Estimates for ideal, clean interfaces

With ML-estimated r2SCAN+rVV10, we obtain for cubic PtSn2(110)/orthorhombic CaCl2(110) (remark: this method failed a lab check: work of separation) a work of interfacial separation of 0.27 J/m². Calculations on I4/mcm Co2B(211) on Cc Ga2Se3(010) with ML-estimated r2SCAN+rVV10 (remark: this method failed a lab check: work of separation) yield a work of interfacial separation of 1.46 J/m². Calculations on tetragonal WSi2(001)/cubic ZrRu(110) with ML-estimated r2SCAN+rVV10 yield a work of interfacial separation of 4.59 J/m². With ML-estimated r2SCAN+rVV10, we obtain for a Mg(0001)/O-terminated delafossite-structured PdCoO2(0001) stack (remark: this method has passed no lab check, and failed one on pairs that react) a work of separation (WoS) of 4.76 J/m². Calculations on hexagonal AlN(10-10)/tetragonal LaCuOS(101) with ML-estimated r2SCAN+rVV10 yield a work of interfacial separation of 1.34 J/m². With ML-estimated r2SCAN+rVV10, we obtain for P6/mmm YbSi2(11-20) on P-3m1 MgI2(0001) (remark: this method failed a lab check: work of separation) a work of interfacial separation of 0.37 J/m². Calculations on A15 Nb3Au(100)/body-centered cubic Nb(100) with ML-estimated r2SCAN+rVV10 yield a work of interfacial separation of 4.4 J/m². Calculations on tetragonal WSi2(001)/monoclinic HfO2(11-1) with ML-estimated r2SCAN+rVV10 (remark: this method failed a lab check: work of separation) yield a work of interfacial separation of 1.75 J/m². Calculations on orthorhombic Mo2C(101)/hexagonal Ru(10-10) with ML-estimated r2SCAN+rVV10 yield a work of interfacial separation of 4.82 J/m². Calculations on B1 NdS(100)/orthorhombic LaAsTe(001) with ML-estimated r2SCAN+rVV10 (remark: this method failed a lab check: work of separation) yield a work of interfacial separation of 1.11 J/m². With ML-estimated r2SCAN+rVV10, we obtain for Pm-3m HfIr3(111) on Fddd RuGa2(010) (remark: this method failed a lab check: work of separation) a work of interfacial separation of 4.08 J/m². With ML-estimated r2SCAN+rVV10, we obtain for orthorhombic AgCuS(010)/tetragonal CuInSe2(110) a work of interfacial separation of 0.44 J/m². Calculations on cubic TbHg(100)/orthorhombic ScAlN2(010) [wurtzite (10-10)] with ML-estimated r2SCAN+rVV10 (remark: this method failed a lab check: work of separation) yield a work of interfacial separation of 2.32 J/m². Calculations on hexagonal PdTe(10-10)/orthorhombic HfGeTe4(010) with ML-estimated r2SCAN+rVV10 (remark: this method failed a lab check: work of separation) yield a work of interfacial separation of 0.37 J/m². With ML-estimated r2SCAN+rVV10, we obtain for CsCl-type YbPd(110)/tetragonal HgCdTe2(112) [zincblende (110)] (remark: this method failed a lab check: work of separation) a work of interfacial separation of 1.74 J/m². With ML-estimated r2SCAN+rVV10, we obtain for orthorhombic Ru4Si3(001)/hexagonal Pt2B(0001) a work of interfacial separation of 3.73 J/m². Calculations on cubic antiperovskite Sr3BiN(100)/orthorhombic GeAsSe(001) with ML-estimated r2SCAN+rVV10 yield a work of interfacial separation of 1.11 J/m². With ML-estimated r2SCAN+rVV10, we obtain for bct In(101)/orthorhombic P(010) (remark: this method failed a lab check: work of separation) a work of interfacial separation of 0.54 J/m². With ML-estimated r2SCAN+rVV10, we obtain for hexagonal NbSi2(10-10)/orthorhombic Sc2Se3(001) (remark: this method failed a lab check: work of separation) a work of interfacial separation of 1.47 J/m². With ML-estimated r2SCAN+rVV10, we obtain for a Li(110)/cubic perovskite-structured SrMoO3(110) stack (remark: this method has passed no lab check, and failed one on pairs that react) a work of separation (WoS) of 1.61 J/m². Calculations on orthorhombic SrGa2Te4(110)/hexagonal InGaO3(10-10) with ML-estimated r2SCAN+rVV10 yield a work of interfacial separation of 1.09 J/m². Calculations on hexagonal NbSe2(0001)/tetragonal SrAu2O4(100) with ML-estimated r2SCAN+rVV10 (remark: this method failed a lab check: work of separation) yield a work of interfacial separation of 0.69 J/m². Calculations on orthorhombic ZrTe5(010)/orthorhombic La3TaO7(110) with ML-estimated r2SCAN+rVV10 (remark: this method failed a lab check: work of separation) yield a work of interfacial separation of 0.43 J/m². With ML-estimated r2SCAN+rVV10, we obtain for P63/mmc WB2(0001) on F-43m GaP(110) (remark: this method failed a lab check: work of separation) a work of interfacial separation of 3.41 J/m². With ML-estimated r2SCAN+rVV10, we obtain for Pm-3m SrTiO3(110) on F-43m LiZnP(110) a work of interfacial separation of 1.35 J/m². Calculations on rhombohedral BaGeF6(11-20)/cubic YN(100) with ML-estimated r2SCAN+rVV10 yield a work of interfacial separation of 0.77 J/m². With ML-estimated r2SCAN+rVV10, we obtain for monoclinic Ni3Sn4(20-1)/orthorhombic V3B4(112) a work of interfacial separation of 2.94 J/m². With ML-estimated r2SCAN+rVV10, we obtain for a Rh(001)/Hf-terminated orthorhombic perovskite-structured SrHfO3(010) stack (remark: this method failed a lab check: a work of adhesion's change between two substrates) a work of separation (WoS) of 1.73 J/m². Calculations on a Ni(001)/Ta-terminated ε-Fe2N-structured Ta2N(10−11) stack with ML-estimated r2SCAN+rVV10 (remark: this method has passed no lab check, and failed one on pairs that react) yield a work of separation (WoS) of 5.17 J/m². With ML-estimated r2SCAN+rVV10, we obtain for B2 SmRh(111)/cubic Nb3Pt(111) a work of interfacial separation of 4.05 J/m². With ML-estimated r2SCAN+rVV10, we obtain for cubic Fe3O4(100)/orthorhombic Ba2In2O5(100) (remark: this method failed a lab check: work of separation) a work of interfacial separation of 2.37 J/m². Calculations on face-centered cubic Ac(111)/trigonal TiTe2(0001) with ML-estimated r2SCAN+rVV10 yield a work of interfacial separation of 1.59 J/m².